Formula & Theory & Remark & Unrelaxed work of separation [J/m²] \\
\hline
crystalline Ga$_3$Zr on top of a-HfSiO$_4$, with 4.5 O/nm² at the interface & ML-r2SCAN meta-GGA & a learned potential made the glass & 1.90 \\
Ni$_3$Co on top of a-HfO$_2$ & ML-r2SCAN meta-GGA & a learned potential made the glass & 2.01 \\
GdGa on top of a-Al$_2$O$_3$ & ML-r2SCAN meta-GGA & a learned potential made the glass & 2.58 \\
crystalline OsPt on top of a-HfO$_2$, with 2 O/nm² at the interface & ML-r2SCAN meta-GGA & a learned potential made the glass & 1.87 \\
AuMg on top of a-HfSiO$_4$ & ML-r2SCAN meta-GGA & a learned potential made the glass & 1.37 \\
Ti$_3$Zr on top of a-ZrO$_2$ & ML-r2SCAN meta-GGA & a learned potential made the glass & 4.61 \\
Si$_3$Ti on top of a-HfO$_2$ & ML-r2SCAN meta-GGA & a learned potential made the glass & 1.88 \\
Al3Sb on amorphous SiO2 & ML-r2SCAN meta-GGA & a learned potential made the glass & 0.51 \\
Sr3Cd on amorphous Al2O3 with 4.5 O/nm² between them & ML-r2SCAN meta-GGA & a learned potential made the glass & 2.49 \\
Lu$_3$Ca on top of a-HfO$_2$ & ML-r2SCAN meta-GGA & a learned potential made the glass & 3.67 \\
SiSc on top of a-SiO$_2$ & ML-r2SCAN meta-GGA & a learned potential made the glass & 1.85 \\
largely disordered Ta$_3$Be on top of a-ZrO$_2$, with 2 O/nm² at the interface & ML-r2SCAN meta-GGA & a learned potential made the glass & 3.88 \\
Be$_3$Cd on top of a-ZrO$_2$ & ML-r2SCAN meta-GGA & a learned potential made the glass & 2.72 \\
largely disordered FeZr on top of a-Al$_2$O$_3$ & ML-r2SCAN meta-GGA & a learned potential made the glass & 3.80 \\
Ag$_3$Mo on top of a-HfO$_2$ & ML-r2SCAN meta-GGA & a learned potential made the glass & 0.72 \\
largely disordered PtSc on top of a-SiO$_2$ & ML-r2SCAN meta-GGA & a learned potential made the glass & 2.94 \\
OsSr on top of a-HfO$_2$, with 7 O/nm² at the interface & ML-r2SCAN meta-GGA & a learned potential made the glass & 2.65 \\
crystalline Hf3V on amorphous HfO2 & ML-r2SCAN meta-GGA & a learned potential made the glass & 4.18 \\
crystalline Pt$_3$W on top of a-ZrO$_2$ & ML-r2SCAN meta-GGA & a learned potential made the glass & 2.52 \\
crystalline MoCdN$_2$ on top of a-HfO$_2$, with 7 O/nm² at the interface & ML-r2SCAN meta-GGA & a learned potential made the glass & 3.38 \\
ReSc on top of a-ZrO$_2$ & ML-r2SCAN meta-GGA & a learned potential made the glass & 4.29 \\
MoZr on top of a-ZrO$_2$ & ML-r2SCAN meta-GGA & a learned potential made the glass & 3.73 \\
crystalline Zn$_3$Zr on top of a-HfO$_2$, with 2 O/nm² at the interface & ML-r2SCAN meta-GGA & a learned potential made the glass & 3.29 \\
crystalline RuWC$_2$ on top of a-ZrO$_2$, with 4.5 O/nm² at the interface & ML-r2SCAN meta-GGA & a learned potential made the glass & 2.99 \\